Estimates, from a fitted model

The ML-estimated low-frequency dielectric constant of Rb4HoScO5 at room temperature is 11.3.
The standard ML-estimated C_11 of F-43m GdCdCu4 is 150 gigapascals.
Likewise, SiBMo possesses an ML-estimated modulus of elasticity of 371 GPa.
hexagonal Mg2Pd (P6222, hexagonal) is known to have a room-temperature ML-estimated lattice parameter of 7.13 Angstrom.
Meanwhile, the ML-estimated fundamental gap of Li3WNO3 is 3.7 eV.
The ML-estimated Debye temperature of Al0.8Ge0.2, for what it's worth, is 402 K.
Nb1.7Ru3.3    ML-estimated stiffness coefficient C11    399 GPa
// Sr3Ge0.96Si0.04O: ML-estimated band gap is 1.24 eV
The ML-estimated bulk modulus B of Dy2Ni12Ge7 [P-6] at room temperature is 116 gigapascals.
Bear in mind that MnFe2Ta2(PO4)6 has an ML-estimated volume per atom of 12.32 Å³.
props['NaNdSe2O8']['ML-estimated static dielectric constant'] = '9.4'
YTlS2 displays an ML-estimated band gap of 2.16 electron volts.